| Crystal | Symmetry | System | Theory | Remark | Result |
|---|---|---|---|---|---|
| Rb<sub>3</sub>TiSi<sub>8</sub>Ag<sub>6</sub>P<sub>14</sub> | Ibam | - | ML-r2SCAN meta-GGA | - | K<sub>0</sub> 54 GPa |
| ML h-BN contacted by ZrN (100) | - | - | ML-r²SCAN+rVV10 | - | unrelaxed work of adhesion 0.47 J/m^2 |
| AuSiTe | Pnma | (100) surface | ML-r²SCAN+rVV10 | - | WF 4.67 eV |
| non-crystalline Sc-Ge-Sr-O (cation ratio Sc:Ge:Sr = 60:24:16) | - | - | an ML model of a learned potential | - | mass density 3.98 g/cm^3 |
| Ca<sub>3</sub>Hf deposited on a-SiO<sub>2</sub> | - | - | ML-r2SCAN meta-GGA | a learned potential made the glass; this method failed a lab check | eWF 2.99 eV |
| ScIn5Al6O18 | P-1 | - | ML-r2SCAN meta-GGA | - | K<sub>0</sub> 197 GPa |
| BaCuScTeS<sub>2</sub> | Cmcm | Te on the Cu site, under the most favorable growth conditions for the defect | ML-r²SCAN+rVV10 with HSE06 band edges | further charges may be stable | defect formation energy at mid-gap 2.53 eV |
| CaAgPb | P-6m2 | - | ML-r2SCAN meta-GGA | - | ω<sub>p</sub> 4.18 eV |
| Y3TlTe6 | Cmc21 | - | ML-r2SCAN meta-GGA | - | hole effective mass m<sub>h</sub>* 0.53 m₀ |
| Ti<sub>4</sub>Co<sub>2</sub>Ge<sub>5</sub> | Pbam | - | ML-r2SCAN meta-GGA | - | estimated energy band gap 0.00 eV |
| amorphous Si75P14Bi11 oxide | - | - | ML-r²SCAN+rVV10 | a learned potential made the glass | energy of formation -2.72 eV atom⁻¹ |
| non-crystalline Zn-Mg-Si-O (cation ratio Zn:Mg:Si = 68:23:9) | - | - | ML-r²SCAN+rVV10 | a learned potential made the glass | mass density 4.61 g/cm^3 |